# Machine-learning estimates for real and hypothetical materials (not simulated directly)

When SiTe3 (Cmcm) is calculated with ML-PBEsol with spin–orbit coupling, the resistivity ρ at 300 K is 41.8 uOhm cm.
We ran ML-r2SCAN on a-SiO2/(Ta,P)O_x/a-HfO2 (Ta:P = 75:25 in the interlayer) (remark: a learned potential made the glass; this method failed a lab check; the HfO2 is largely crystalline) and found that its V_t shift is -0.307 V.
We ran ML-r2SCAN+rVV10 with HSE06 band edges on P63mc BeO(10-10) on I4/mmm PbF4(001) and found that its VBO (BeO relative to PbF4) is 2.26 eV.
We ran ML-r2SCAN on a (131)-oriented C3N2Sc6 surface (C2/m) and found that its work function Φ is 3.46 eV.
When a (101)-oriented Mn11Sb4 surface (P-1) is calculated with ML-r2SCAN, the surface energy per unit area is 0.80 J m⁻².
When a (110)-oriented BiCuIn surface (F-43m) is calculated with ML-r2SCAN+rVV10, the surface energy per unit area is 0.59 J m⁻².
When La2W2PtC3 (Pmm2) is calculated with ML-PBEsol, the bulk modulus is 169 GPa.
When BaIrO11SbSc2 (C2/m) is calculated with ML-r2SCAN and HSE06, the high-frequency dielectric constant is 4.57.
When Pr7ScNb8O32 (C2) is calculated with ML-r2SCAN, the shear modulus is 51 GPa.
When amorphous Sr61Si39 oxynitride with 40% N is calculated with ML-r2SCAN (remark: a learned potential made the glass), the energy of formation per atom is -2.29 eV/atom.
When IrO3Sr (P21/c) is calculated with ML-r2SCAN, the orientation-averaged linear expansion coefficient α(300 K) is 7.6 ×10⁻⁶ K⁻¹.
We ran ML-r2SCAN on a (10-1)-oriented MnS5Te2 surface (P21/c) and found that its ionisation energy is 5.24 eV.
When NbNiPd9Ta3 (Pm) is calculated with ML-r2SCAN+rVV10, the predicted electronic band gap is 0.00 eV.
We ran ML-r2SCAN on a-(ZrO2)0.372(GeO2)0.372(WO3)0.191(Ga2O3)0.064 (remark: a learned potential made the glass) and found that its static k value is 11.6.
We ran ML-r2SCAN+rVV10 on Ag3As2 (P2/m) and found that its predicted electronic band gap is 0.00 eV.
When ML HfSe2/Pt(100) is calculated with ML-r2SCAN+rVV10 with HSE06 band edges (remark: this method failed a lab check), the barrier height Φ_Bn is 0.49 eV.